# Approximate values from a learned model for known or invented materials

When C15 ZrW2(100) on rhombohedral FeBO3(0001) is calculated with ML-r²SCAN+rVV10 with HSE06 band edges (remark: this method failed a lab check), the φBn is 0.9 eV.
When monoclinic CuAl(001) on β-In2S3(001) is calculated with ML-r²SCAN+rVV10 with HSE06 band edges (remark: this method failed a lab check), the φBn is 0.0 eV.
We ran ML-r²SCAN+rVV10 with HSE06 band edges on fcc Ag(110) on orthorhombic Ca2SnO4(101) (remark: this method failed a lab check) and found that its φBn is 1.4 eV.
We ran ML-r²SCAN+rVV10 with HSE06 band edges on tetragonal TaTe4(100) on monoclinic AlWO4(20-1) (remark: this method failed a lab check) and found that its φBn is 0.3 eV.
We ran ML-r²SCAN+rVV10 with HSE06 band edges on orthorhombic Cu3Sn(100) on perovskite LaLuO3(100) (remark: this method failed a lab check) and found that its φBn is 3.3 eV.
We ran ML-r²SCAN+rVV10 with HSE06 band edges on P4/nmm Ta2Se(001) on P63/mmc BN(0001) (remark: this method failed a lab check) and found that its φBn is 2.6 eV.
We ran ML-r²SCAN+rVV10 with HSE06 band edges on Cmcm TiSi2(021) on P-4m2 Ga2AsP(001) [zincblende (100)] (remark: this method failed a lab check) and found that its φBn is 1.1 eV.
When Fm-3m VN(100) on C2/m BaBiO3(10-1) is calculated with ML-r²SCAN+rVV10 with HSE06 band edges (remark: this method failed a lab check), the φBn is -0.2 eV.